Surrogate-model predictions for materials that may not exist (not first-principles results).

Crystal	Space group	System	Theory	Remark	Result
(11-20) hexagonal BaGeY3 surface	P6_3/mmc, no. 194	-	ML-r2SCAN meta-GGA	-	specific surface energy 0.72 J/m2
Sm3Y2Ag5Te10	P3121	Ga on Sm's site	ML-HSE06 hybrid DFT	further charges may be stable; 4f levels left out	ε(0/−1) − Ev 0.76 eV
(100) tetragonal InP2S6 surface	P4_2/m, no. 84	from the bulk band edges	ML-HSE06 hybrid DFT	-	ionization potential 6.78 eV
Pt5InAs	P4/mmm	neutral Pt vacancy, Pt-rich	ML-r2SCAN meta-GGA	-	ΔEf 0.64 eV